1. Sb2B4O5F8 (P1): ML-HSE06 hybrid DFT estimated VBM–CBM gap 6.37 eV
2. Li(110)/ZnTe(110) interface: ML-r2SCAN+rVV10 with HSE06 band edges (remark: this method failed a lab check) n-type Schottky barrier 0.73 eV
3. ZnSe/Zn0.3125Cd0.6875S0.75Se0.25 heterostructure grown on GaAs(001): ML-HSE06 + SOC (remark: this method failed a lab check) valence band discontinuity ΔE_v (positive if higher in ZnSe) 0.37 eV
4. orthorhombic perovskite-structured LaScO3(100) covered by Cd(0001): ML-r2SCAN+rVV10 with HSE06 band edges n-type Schottky barrier 2.28 eV
5. AgHf3Ti6S18 (P-3m1), interchange of one Ag atom and one Ti atom, charge: 0: ML-r2SCAN meta-GGA close anti-site pair energy 1.28 eV
6. a-Sn23.3Al12O64.7: ML-r2SCAN+rVV10 (remark: a learned potential made the glass) formation energy E_f -2.17 eV/atom
7. CuP2O6 (P-1), (011) surface: ML-r2SCAN+U+rVV10 ionisation energy 8.49 eV
8. Ra2IBrF2 (P4mm): ML-HSE06 hybrid DFT estimated VBM–CBM gap 5.47 eV
9. SrBa2S3 (P-3m1): ML-r2SCAN meta-GGA electron effective mass m* 0.45 mₑ
10. CsMgSiTe3 (P21/c): ML-r2SCAN+rVV10 bulk modulus 17.4 GPa
11. Ni9Co7 (Pm-3m), (110) surface: ML-r2SCAN meta-GGA meta-GGA (r2SCAN) adsorption energy for *O -0.50 eV
12. CuBC4S4 (F-43m): ML-r2SCAN meta-GGA modulus of rigidity 63 GPa